crystal; space group; method; shear modulus [GPa]
Ca3La21Mg4Zn4; C2/m; ML-r²SCAN; 15